These calculated values have been blurred a little, so none is exact

- 4H-CSi, defect pair of a vacant Si site and a Cl atom occupying a C lattice site: approximate HSE (2+/+) charge transition level above the VBM 1.18 eV
- monoclinic HfO2, defect pair of a Si atom occupying a Hf lattice site and an In atom occupying a Hf lattice site: approximate HSE (remark: the host may rearrange around In_Hf–Si_Hf(+2); the host may rearrange around In_Hf(+1)) binding energy E_b for (In_Hf-Si_Hf)^2+ from In_Hf^+ + Si_Hf^+ (energy cost of separating the pair) -0.02 eV